Approximate values from a learned model:

[ML-DFT-HSE06] MgSn₂O₅ (P1̄), (1 1 0) face, from the bulk band edges: valence band maximum below the vacuum level = 7.99 eV
[ML-r2SCAN+rVV10 with HSE06 band edges] Ag(001)/LaPO₄(010) (monazite structure) interface: n-type Schottky barrier = 3.41 eV